Throughout this document, values are a machine-learned model's estimates of what the named functional would produce, not calculations or measurements. Some random noise has been added.

With estimated DFT-r2SCAN, the relaxed interfacial work of separation for the La(001)/Hf-terminated orthorhombic perovskite-type SrHfO3(101) boundary decorated with 9.8e14 S atoms per square centimetre (remark: not checked against measurements) is about 1.4 J m⁻².
The value we adopt for the estimated r2SCAN+rVV10 relaxed work of separation of the Ce(001)/anti-CdI2-type Ta2C(01-11) interface with a sheet density of 6.7e14 S atoms per cm² (remark: this method has passed no lab check, and failed one on pairs that react) is 2.2 J m⁻².
[estimated DFT-r2SCAN] The impurity-modified work of separation for the Co(0001)/TiO2-terminated cubic perovskite-type SrTiO3(001) stack with C at a coverage of 1/2 ML between the layers (remark: not checked against measurements) is about 0.8 J m⁻².
Using estimated DFT-r2SCAN, we find that the relaxed interfacial work of separation for the Zn(0001)/molybdenum disilicide-type MoSi2(110) boundary decorated with C at an areal density of 12.7 nm^-2 (remark: not checked against measurements) is 0.89 J m⁻².
If estimated DFT-r2SCAN is used for the Ir(111)/ruthenium diboride-type OsB2(210) stack with 6.3 C atoms per square nanometre between the layers (remark: not checked against measurements), the resulting relaxed work of adhesion is about 2.54 J m⁻².
This section concerns the Sn(100)-on-wolframite-type ZnWO4(010) interface carrying N at 3.3 atoms per nm² (remark: this method failed a lab check: a work of adhesion's change between two substrates), whose work of separation (relaxed, with the impurity staying on whichever surface gives the lower energy) in estimated r2SCAN+rVV10 is 0.6 J m⁻².
The estimated DFT-r2SCAN functional places the work of separation for Li(110) bonded to TaN-terminated ε-Fe2N-type Ta2N(-12-11) with 3.9 O atoms per square nanometre in between (remark: not checked against measurements) at 1.9 J m⁻².
For Ru(0001) on X2 oxyorthosilicate-type Y2SiO5(-111) with H at a coverage of 0.42 ML between them (remark: this method failed a lab check: a work of adhesion's change between two substrates), the relaxed work of separation expected from estimated r2SCAN+rVV10 is 1.11 J m⁻².
Here the relaxed work of adhesion for the Mg(0001)/B-terminated aluminium diboride-type VB2(0001) boundary decorated with H at a coverage of 0.92 ML (remark: this method has passed no lab check, and failed one on pairs that react) is given by estimated r2SCAN+rVV10 as 1.2 J m⁻².
